Machine-learning estimates for real and hypothetical materials.

When amorphous Si84La16 oxide is calculated with ML-r2SCAN+rVV10 (remark: a learned potential made the glass), the modulus of elasticity is 64 GPa. When GeSiBScOx glass (Ge:Si:B:Sc = 34:33:19:14) is calculated with ML-r2SCAN+rVV10 (remark: a learned potential made the glass), the modulus of elasticity is 54 GPa. When Ge–P–Te glass (10 at.% Ge, 17 at.% P and 73 at.% Te) is calculated with ML-r2SCAN+rVV10 (remark: a learned potential made the glass), the modulus of elasticity is 20.5 GPa. We ran ML-r2SCAN+rVV10 on amorphous Al81Ca19 oxide (remark: a learned potential made the glass) and found that its modulus of elasticity is 123 GPa.